Estimates from a network trained on simulations for known or invented materials (not simulated directly):

Calculations on CaAu2Al5 (C2/m, monoclinic) with ML-DFT (r2SCAN) yield a plasma energy of 4.94 eV.

With ML-DFT (r2SCAN), we obtain for Nb2FeSi3 (Pmmn, orthorhombic) an intraband plasma energy at the r2SCAN level of 2.25 eV.

Calculations on FeMoCuGe2 (Pmma, orthorhombic) with ML-DFT (r2SCAN) yield a plasma energy of 2.58 eV.

With ML-DFT (r2SCAN), we obtain for MgTa2InRu2Pt14 (R3m) a plasma energy of 2.79 eV.

With ML-DFT (r2SCAN), we obtain for Zr6PtRh (I4/mmm, tetragonal) a plasma energy of 3.82 eV.

With ML-DFT (r2SCAN), we obtain for NbRu3 (P6_3/mmc, hexagonal) a plasma energy of 5.30 eV.

Calculations on U3Si6Pd4Pt2 (I-4m2, tetragonal) with ML-DFT (r2SCAN) yield a plasma energy of 1.93 eV.

Calculations on MgAlCu3Au14 (I4/mmm, tetragonal) with ML-DFT (r2SCAN) yield a plasma energy of 6.92 eV.

With ML-DFT (r2SCAN), we obtain for YW6S8 (R-3, rhombohedral) a plasma energy of 1.59 eV.

With ML-DFT (r2SCAN), we obtain for IrPd (P63/mmc) an intraband plasma energy at the r2SCAN level of 6.82 eV.

With ML-DFT (r2SCAN), we obtain for LaMg2GeSi (I4mm) a plasma energy of 4.29 eV.

With ML-DFT (r2SCAN), we obtain for Mg2Ag5Ga (Pbam, orthorhombic) a plasma energy of 7.05 eV.